crystal	symmetry	theory	resistivity × MFP, worst axis [×10⁻¹⁶ Ω m²]
Y2Ni3IrSi4	P-4m2	ML-r²SCAN	24.9
La8 N2 Pt1	C2/m, No. 12	ML-r²SCAN	39.8
Hg2 La1 Ti2	I4/mmm, No. 139	ML-r²SCAN	40.2
Ca1 Co1 In1 Ir1	Cm, No. 8	ML-r²SCAN	53
Y4GeTe2S	P2/m	ML-r²SCAN+rVV10	40.2
Al5 As2 Ta1	Pbam, No. 55	ML-r²SCAN+rVV10	28.1
Ba1 Ni3 Sc6 Sn1 Y1	R3m, No. 160	ML-r²SCAN	52
Ge2 Ni1 Y2	C2/m, No. 12	ML-r²SCAN	37.6
Au1 Ge2 La1 Zn1	I$\bar{4}$m2, No. 119	ML-r²SCAN	26.0
Ag1 Au2 Ba6 Pd1	R3, No. 146	ML-r²SCAN	50.1
Al1 Bi2 Hf3 Ti3	P$\bar{6}$2m, No. 189	ML-r²SCAN	111
Sc3Ni2Te	Fddd	ML-r²SCAN+rVV10	42.6
Ga1 Pd1 Sr3	Pmmn, No. 59	ML-r²SCAN	52
Ce2Pu8Al2Fe3Rh6	I-4	ML-r²SCAN	56
Ga3 Hf1 Rh4 Sc2	P$\bar{4}$m2, No. 115	ML-r²SCAN	32.0
Ca1 Ga6 Sn2	P4/mmm, No. 123	ML-r²SCAN	16.4